{"compound": "non-crystalline tantalum-antimony-selenium-sulfur (41 at.% Ta, 34 at.% Sb, 11 at.% Se and 14 at.% S)", "method": "ML-r2SCAN with HSE06's shift", "remark": "a learned potential made the glass; this method failed a lab check", "estimated Tauc band gap [eV]": 1.68}
{"compound": "single-layer ZrNCl supported on TiS2", "method": "ML-r2SCAN+rVV10 with HSE06 band edges", "remark": "this method failed a lab check", "n-type Schottky barrier [eV]": 1.37}
{"compound": "Na0.5K0.5TaO3/PbZrO3 heterojunction on a (001) SrTiO3 substrate", "method": "an ML model of a dielectric-dependent hybrid + spin-orbit coupling", "remark": "this method failed a lab check", "E_v(K0.5Na0.5TaO3) - E_v(PbZrO3) [eV]": -1.14}
{"compound": "Y3VO6", "space_group": "Cmc21", "method": "ML-r2SCAN+U", "remark": "without LO-TO splitting", "top zone-centre optical mode [cm-1]": 658}
{"compound": "Sb4O2S3", "space_group": "P-1", "method": "ML-DFT-HSE06", "estimated band-gap energy [eV]": 1.16}
{"compound": "amorphous Al2O3 covered by crystalline Sc3Al", "method": "ML-DFT-r2SCAN", "remark": "a learned potential made the glass; this method failed a lab check", "effective gate work function φ_m,eff [eV]": 3.40}
{"compound": "NbPt9In4", "space_group": "P63/mmc", "system": "(0001) facet", "method": "an ML model of the study of adsorption in HSE06+D4 (starting from r2SCAN's structures)", "S* adsorption energy ΔE_ads (hybrid DFT, HSE06+D4) [eV]": -1.32}
{"compound": "LiCaP3O9", "space_group": "P-6c2", "method": "ML-DFT-r2SCAN", "hole effective mass m_p* [m_0]": 4.3}
{"compound": "non-crystalline germanium-arsenic-tellurium (18 at.% Ge, 30 at.% As and 52 at.% Te)", "method": "an ML model of a learned potential", "density [g/cm³]": 5.18}
{"compound": "Sr2GdNbO6", "space_group": "P21/c", "method": "ML-r2SCAN+U", "electron effective mass [m_0]": 0.90}
{"compound": "Cs2LiInI6", "space_group": "Fm-3m", "method": "ML-r2SCAN+rVV10", "formation enthalpy [eV atom⁻¹]": -1.26}
{"compound": "Cs2PdPo2", "space_group": "Immm", "method": "ML-r2SCAN+rVV10", "estimated band-gap energy [eV]": 0.47}
{"compound": "YCoNi2BIr", "space_group": "P1", "method": "ML-DFT-r2SCAN", "estimated band-gap energy [eV]": 0.00}
{"compound": "amorphous Ni70Zn26Cu4", "method": "ML-DFT-r2SCAN", "remark": "a learned potential made the glass; the modulus is about 15% above a fully relaxed glass's", "Young's modulus E [GPa]": 111}
{"compound": "tetragonal InGaAs2(112) [zincblende (110)]/tetragonal CuGaSe2(101) heterojunction", "method": "ML-r2SCAN+rVV10 with HSE06 band edges", "E_v(InGaAs2) - E_v(CuGaSe2) [eV]": 0.37}
{"compound": "NiTaO4", "space_group": "Cm", "method": "ML-PBEsol+U", "electronic contribution to the dielectric constant": 9.2}
{"compound": "Li2TeO3", "space_group": "C2/c", "method": "ML-r2SCAN+rVV10", "hole effective mass m_p* [m_0]": 3.06}
{"compound": "CeMgTa9Al3N20", "space_group": "P21", "method": "ML-DFT-r2SCAN", "hole effective mass m_p* [m_0]": 3.05}
{"compound": "CrB-type NiB(010)/orthorhombic Sb2S3(100) interface", "method": "ML-r2SCAN+rVV10 with HSE06 band edges", "remark": "this method failed a lab check", "n-type Schottky barrier [eV]": 0.63}
{"compound": "non-crystalline Ge21.15Ta7.69Te2.56Zr0.64O67.95", "method": "ML-r2SCAN+rVV10", "remark": "a learned potential made the glass", "density [g/cm³]": 4.96}
{"compound": "Sc4O4(BO3)Cl", "space_group": "P21/c", "method": "ML-DFT-r2SCAN", "estimated band-gap energy [eV]": 4.57}
{"compound": "Ga2SeS2", "space_group": "I41md", "method": "ML-GW (G0W0 from r2SCAN)", "estimated band-gap energy [eV]": 3.98}
{"compound": "Ca3Cu3Al8", "space_group": "C2/m", "method": "ML-DFT-r2SCAN", "formation enthalpy [eV atom⁻¹]": -0.29}
{"compound": "orthorhombic Cd2GeAs4(100)/tetragonal MgF2(110) heterojunction", "method": "ML-r2SCAN+rVV10 with HSE06 band edges", "E_v(Cd2GeAs4) - E_v(MgF2) [eV]": 6.17}
{"compound": "Ag2SiS3", "space_group": "P21/c", "system": "silver diffusion via vacancies, ion charge: 1, path: the easiest", "method": "ML-HSE06 on a learned potential's paths", "E_m [eV]": 0.18}
{"compound": "Pr2Y3Co5O15", "space_group": "P1", "system": "(-212) facet", "method": "ML-DFT-r2SCAN", "remark": "4f levels left out", "ionization energy [eV]": 5.00}
{"compound": "P4/nmm PbBrF(001) on Fm-3m Xe(111), fit 2", "method": "ML-r2SCAN+rVV10 with HSE06 band edges", "E_v(PbBrF) - E_v(Xe) [eV]": 0.33}
{"compound": "OsSn on amorphous ZrO2", "method": "ML-DFT-r2SCAN", "remark": "a learned potential made the glass; this method failed a lab check", "effective gate work function φ_m,eff [eV]": 4.29}
{"compound": "single-layer SnS supported on Y(0001)", "method": "ML-r2SCAN+rVV10", "work of adhesion W_adh for rigid separation [J/m²]": 4.32}
{"compound": "RbZn2(BO3)Cl2", "space_group": "R32", "system": "interstitial H, in the growth that favours it most", "method": "ML-r2SCAN with HSE06 band edges", "remark": "further charges may be stable", "formation energy with the Fermi level at midgap [eV]": 1.36}
{"compound": "Ba4Pt2Se", "space_group": "R-3m", "system": "(10-17) surface", "method": "ML-r2SCAN+rVV10", "surface energy per unit area [J/m²]": 0.46}
{"compound": "CaAl2SiS6", "space_group": "P4/ncc", "system": "point defect H_i", "method": "an ML model of the study of a defect (r2SCAN, against HSE06's band edges)", "remark": "further charges may be stable", "defect formation energy (DFE) with E_F at the center of the band gap, under defect-favoring growth conditions [eV]": 1.59}